Estimates, from a fitted model

# ML-estimated Debye θ [kelvin]; ML-estimated bulk modulus [GPa]; ML-estimated thermal conductivity [W/(m K)]
Ni4Sb4.36Sn7.64 [Im-3] = 250, 83, 33.2
Ga2TiCdSb2 [F-43m] = 219, 65, 7.4
CsSe2O6 [Fd-3m, No. 227] = 211, 29.1, 1.47
rubidium boride (RbB) = 173, 13.5, 10.7
LaNbHfAlV = 234, 93, 2.85
LaGe2Br2 = 210, 33.2, 5.1
manganese iodide (MnI4) = 118, 13.1, 0.94
calcium iridium aluminum silicide (CaIrAl4Si2) = 440, 103, 20.6
strontium gallium silicide (Sr8Ga33.69Si12.31) = 292, 62, 13.4
Nb3Sn0.23Al0.69 = 283, 176, 8.4
barium calcium iridium phosphide (Ba0.356Ca0.534Ir4P12) = 413, 164, 6.7
BaSb2Rh2 [I4/mmm] = 209, 62, 13.6
Sr2Sm0.01YBi1.99Se2O4 = 243, 63, 1.21
BLa0.2Li1.8Pd3 = 244, 113, 20.2
ZrNi2ZnSb2 [I-42d] = 318, 104, 3.00
lanthanum cobalt germanide (LaCo4Ge12) = 376, 114, 9.6
P2SbO = 262, 32.0, 6.5
Co0.072Rh0.288Ir0.58Se2 = 239, 110, 3.02
LiSi2Br9 = 128, 9.5, 0.64
molybdenum rhenium silicide (Mo1.42Re3.58Si3) = 338, 271, 11.6
Mn-Zn compound Mn0.59Zn3.41 [P4/mmm, No. 123] = 333, 84, 26.0
EuBr3O9 = 241, 35.0, 1.75
molybdenum iridium boride (MoIr2B2) [Cc, No. 9] = 293, 303, 14.0
cobalt nickel vanadium selenide (Co0.816Ni0.034V2Se4) [C2/m, No. 12] = 268, 79, 2.40